Approximate values from a learned model for possibly hypothetical materials

Compound, Symmetry, Method, Remark, Result
C₄H₁₂Sr₂Tl₂I₂O₈P₂, "P1̄, no. 2", ML-hybrid DFT (HSE06), -, predicted band gap 4.66 eV
"BaSi₆ contact to Si(100), with segregated C", -, ML-DFT (r2SCAN), -, interface energy 0.44 J/m²
Ho₃ScO₆(0001) surface, "R3̄, no. 148", ML-r2SCAN+rVV10, -, surface energy 1.80 J/m²
Hg₃AsSe₄I in bilayer form, -, ML-r2SCAN+rVV10, this method failed a lab check, work of separation 0.314 J/m²
"interface of β-Ga₂O₃ with β-(Al₀.₁₂₅Ga₀.₈₇₅)₂O₃, pseudomorphic on β-AlIn₀.₂₅Ga₀.₇₅O₃(010)", -, an ML model of a dielectric-dependent hybrid with spin–orbit coupling, this method failed a lab check, electron barrier from the first layer into the second 0.25 eV
Ca₆Mg₂Cd(101̄0) surface, "P6̄2m, no. 189", ML-RPBE, -, adsorption energy of O by RPBE -2.83 eV
CsKHgO₂, "I4mm, no. 107", ML-DFT (r2SCAN), -, mean electron mass 1.14 electron masses
amorphous Ti65Ge19Nb16 oxide, -, ML-r2SCAN+rVV10, a learned potential made the glass, Young's modulus 98 GPa
Ge₀.₀₉Te₀.₄₄Se₀.₄₇ glass, -, ML-r2SCAN+rVV10, a learned potential made the glass, density 5.00 g/cm³
Hf₀.₂₉Te₀.₄₂Se₀.₂₉ glass, -, ML-r2SCAN with HSE06's shift, a learned potential made the glass; this method failed a lab check, predicted Tauc gap 1.44 eV
TiAl contact to Si(111), -, ML-DFT (r2SCAN), -, interface energy 0.28 J/m²
Be₄Si₂BPN₈, "P1, no. 1", ML-hybrid DFT (HSE06), -, predicted band gap 6.34 eV